The numbers that follow are not calculations or measurements: all are machine-learned estimates of what the specified method would give. Some random noise has been added.

We consider the Cr(110)/bixbyite-type Y2O3(110) boundary decorated with 5.1e14 O atoms per square centimetre (remark: this method failed a lab check: a work of adhesion's change between two substrates), for which the ML-r2SCAN+rVV10 work of separation is 1.00 J m⁻².
For the Pt(001)/rutile-type RuO2(101) interface with an amount of S equivalent to 2/3 ML (remark: this method has passed no lab check, and failed one on pairs that react), the relaxed film-substrate work of separation at the ML-r2SCAN+rVV10 level of theory is 0.53 J m⁻².
Question: For a layer of Na(110) on a substrate of TiO2-terminated cubic perovskite-type SrTiO3(001) with 7.4 atoms of S per square nanometre sandwiched between them (remark: not checked against measurements), what is the relaxed work of separation (cost per unit area of detaching the film, with the impurity on the more favourable face) in ML-r2SCAN? Answer: about 1.0 J m⁻².
The ML-r2SCAN functional places the relaxed work of separation (cost per unit area of detaching the film, with the impurity on the more favourable face) for an interface holding 7.3e14 atoms/cm² of O between Sb(0001) and matlockite-type LaOBr(001) (remark: not checked against measurements) at 0.1 J m⁻².
For Cu(111) bonded to MnP-type NiGe(210) with 8.0 atoms of Cl per square nanometre in between (remark: this method has passed no lab check, and failed one on pairs that react), the ML-r2SCAN+rVV10 interfacial work of separation is 0.5 J m⁻².
The table lists the ML-r2SCAN+rVV10 relaxed interfacial work of separation for the Cu(111)/orthorhombic perovskite-type LaScO3(100) junction incorporating N at a dose of 8.0e14 cm^-2 (remark: this method failed a lab check: a work of adhesion's change between two substrates) as about 0.42 J m⁻².
Applied to the Cd(0001)/rock salt-type CaO(110) interface after the addition of O at 0.93 monolayer coverage (remark: not checked against measurements), ML-r2SCAN gives the relaxed work of separation (cost per unit area of detaching the film, with the impurity on the more favourable face) as 0.7 J m⁻².
The short answer is that the ML-r2SCAN+rVV10 interfacial work of separation (both surfaces relaxed, impurity retained by the one that binds it more strongly) for an interface holding C impurities at 5.5e14 cm⁻² between NiAl(110) and TiO2-terminated cubic perovskite-type SrTiO3(001) (remark: this method failed a lab check: a work of adhesion's change between two substrates) is 1.5 J m⁻².
The ML-r2SCAN+rVV10 data give the film-substrate work of separation (including relaxation, with the impurity remaining on the surface where it is more stable) for Rh(111) in contact with β-NaFeO2-type LiGaO2(010) across an interface containing 10.0 atoms of C per square nanometre (remark: this method failed a lab check: a work of adhesion's change between two substrates) as 2.0 J m⁻².
Based on ML-r2SCAN, the work of separation (relaxed, with the impurity staying on whichever surface gives the lower energy) for the Ni(001)-on-rutile-type RuO2(110) interface carrying a sheet density of 1.1e15 S atoms per cm² (remark: not checked against measurements) is estimated at about 0.27 J m⁻².
The ML-r2SCAN+rVV10 prediction for the relaxed separation work (lower of the values for leaving the impurity on the film or on the substrate) of an interface holding a sheet density of 1.2e15 P atoms per cm² between Mg(0001) and FeB-type TiB(101) (remark: this method has passed no lab check, and failed one on pairs that react) is 1.49 J m⁻².
Question: For W(110) deposited over F impurities at 4.8e14 cm⁻² on rock salt-type ZrC(110) (remark: not checked against measurements), what is the relaxed adhesion energy (work per area to split the interface, minimized over which surface keeps the impurity) in ML-r2SCAN? Answer: about 3.26 J m⁻².
Within ML-r2SCAN, the work of separation (relaxed, with the impurity staying on whichever surface gives the lower energy) for a layer of Sn(100) on a substrate of rhombohedral MoB2-type MoB2(10-14) with Ti at 4.3 atoms per nm² sandwiched between them (remark: not checked against measurements) comes to 2.0 J m⁻².
The relaxed work of separation (impurity left on the energetically preferred surface) that ML-r2SCAN+rVV10 assigns to Re(0001) on monoclinic tungsten trioxide-type WO3(010) with 0.18 ML of Cl where the two meet (remark: this method failed a lab check: a work of adhesion's change between two substrates) is 0.7 J m⁻².
Property: relaxed work of separation (cost per unit area of detaching the film, with the impurity on the more favourable face); system: the K(110)/TiAl-terminated antiperovskite-type Ti3AlC(001) boundary decorated with O at a coverage of 1.43 ML (remark: not checked against measurements); ML-r2SCAN value: 0.38 J m⁻².
Checked the ML-r2SCAN relaxed adhesion energy (work per area to split the interface, minimized over which surface keeps the impurity) for Mo(110) on HfO2(100) (polar orthorhombic hafnia type) with Mn at a dose of 9.9e14 cm^-2 where the two meet (remark: not checked against measurements) and got 1.92 J m⁻².
The ML-r2SCAN+rVV10 data give the relaxed separation energy per unit area for Pt(111) on CuAl2-type Ni2B(101) with 3.1 B atoms per square nanometre between them (remark: this method has passed no lab check, and failed one on pairs that react) as 4.13 J m⁻².
